# Output of a DFT surrogate (not simulated directly)

Q: What does ML-HSE06+SOC give for the Ga$_{0.25}$In$_{0.75}$As/Ga$_{0.8125}$Al$_{0.1875}$Sb heterojunction on InAs$_{0.8125}$Sb$_{0.1875}$(001) (remark: this method failed a lab check)?
A: The VBO (In$_{0.75}$Ga$_{0.25}$As − Al$_{0.1875}$Ga$_{0.8125}$Sb) is -0.4 eV.

Task: estimate the ML-HSE06+SOC result for GaAs0.625Sb0.375/In0.1875Ga0.8125As0.3125P0.6875 on GaAs(001) (remark: this method failed a lab check).
Answer: VBO (GaAs$_{0.625}$Sb$_{0.375}$ − In$_{0.1875}$Ga$_{0.8125}$As$_{0.3125}$P$_{0.6875}$) 0.8 eV

Task: estimate the ML-HSE06+SOC result for the Sn$_{0.125}$Si$_{0.875}$/Al$_{0.375}$Ga$_{0.625}$P$_{0.9375}$Sb$_{0.0625}$ heterojunction on Ge(110) (remark: this method failed a lab check).
Answer: VBO (Si$_{0.875}$Sn$_{0.125}$ − Al$_{0.375}$Ga$_{0.625}$P$_{0.9375}$Sb$_{0.0625}$) 0.5 eV

Task: estimate the ML-HSE06+SOC result for the Ga$_{0.625}$In$_{0.375}$As/In$_{0.25}$Al$_{0.125}$Ga$_{0.625}$As$_{0.5}$Sb$_{0.5}$ heterojunction on AlAs(001) (remark: this method failed a lab check).
Answer: VBO (In$_{0.375}$Ga$_{0.625}$As − In$_{0.25}$Al$_{0.125}$Ga$_{0.625}$As$_{0.5}$Sb$_{0.5}$) -0.5 eV

Q: What does ML-HSE06+SOC give for the InP$_{0.375}$As$_{0.625}$/Ga$_{0.75}$Al$_{0.25}$Sb heterojunction on InAs(001) (remark: this method failed a lab check)?
A: The VBO (InAs$_{0.625}$P$_{0.375}$ − Al$_{0.25}$Ga$_{0.75}$Sb) is -0.6 eV.

Q: What does ML-HSE06+SOC give for In0.1875Al0.125Ga0.6875As0.75P0.25/In0.1875Ga0.8125As0.875P0.125 on GaAs(110) (remark: this method failed a lab check)?
A: The VBO (In$_{0.1875}$Al$_{0.125}$Ga$_{0.6875}$As$_{0.75}$P$_{0.25}$ − In$_{0.1875}$Ga$_{0.8125}$As$_{0.875}$P$_{0.125}$) is -0.2 eV.

Task: estimate the ML-HSE06+SOC result for the Ge$_{0.25}$Si$_{0.75}$/Ge$_{0.46875}$Si$_{0.53125}$ heterojunction on Ge(001) (remark: this method failed a lab check).
Answer: VBO (Si$_{0.75}$Ge$_{0.25}$ − Si$_{0.53125}$Ge$_{0.46875}$) -0.1 eV

Task: estimate the ML-HSE06+SOC result for the AlP/Ga$_{0.5}$Al$_{0.5}$As heterojunction on Ge(110) (remark: this method failed a lab check).
Answer: VBO (AlP − Al$_{0.5}$Ga$_{0.5}$As) -0.7 eV

Q: What does ML-HSE06+SOC give for the CdTe/Mg$_{0.5}$Cd$_{0.5}$Te heterojunction on InSb(110) (remark: this method failed a lab check)?
A: The VBO (CdTe − Cd$_{0.5}$Mg$_{0.5}$Te) is 0.3 eV.

Q: What does ML-HSE06+SOC give for the In$_{0.125}$Ga$_{0.875}$As$_{0.25}$Sb$_{0.75}$/AlSb$_{0.6875}$As$_{0.3125}$ heterojunction on InAs(001) (remark: this method failed a lab check)?
A: The VBO (In$_{0.125}$Ga$_{0.875}$As$_{0.25}$Sb$_{0.75}$ − AlAs$_{0.3125}$Sb$_{0.6875}$) is 0.5 eV.

Task: estimate the ML-HSE06+SOC result for InP/GaAs0.125Sb0.875 on InP(001) (remark: this method failed a lab check).
Answer: VBO (InP − GaAs$_{0.125}$Sb$_{0.875}$) -1.2 eV

Q: What does ML-HSE06+SOC give for the GaP$_{0.125}$As$_{0.875}$/GaSb$_{0.25}$As$_{0.75}$ heterojunction on Sn(110) (remark: this method failed a lab check)?
A: The VBO (GaAs$_{0.875}$P$_{0.125}$ − GaAs$_{0.75}$Sb$_{0.25}$) is -0.2 eV.

Q: What does ML-HSE06+SOC give for InP/Hg0.25Mg0.75Se on InP(001) (remark: this method failed a lab check)?
A: The VBO (InP − Hg$_{0.25}$Mg$_{0.75}$Se) is 0.7 eV.

Task: estimate the ML-HSE06+SOC result for the In$_{0.125}$Ga$_{0.875}$As$_{0.1875}$P$_{0.8125}$/Al$_{0.6875}$In$_{0.3125}$P heterojunction on InAs$_{0.0625}$P$_{0.9375}$(001) (remark: this method failed a lab check).
Answer: VBO (In$_{0.125}$Ga$_{0.875}$As$_{0.1875}$P$_{0.8125}$ − In$_{0.3125}$Al$_{0.6875}$P) 0.5 eV

Task: estimate the ML-HSE06+SOC result for the Ga$_{0.5}$In$_{0.5}$P/Ga$_{0.5}$Al$_{0.5}$As heterojunction on In$_{0.25}$Al$_{0.75}$As(001) (remark: this method failed a lab check).
Answer: VBO (In$_{0.5}$Ga$_{0.5}$P − Al$_{0.5}$Ga$_{0.5}$As) -0.2 eV

Q: What does ML-HSE06+SOC give for the Ge$_{0.625}$Si$_{0.375}$/Ge$_{0.125}$Si$_{0.875}$ heterojunction on Si(001) (remark: this method failed a lab check)?
A: The VBO (Si$_{0.375}$Ge$_{0.625}$ − Si$_{0.875}$Ge$_{0.125}$) is 0.5 eV.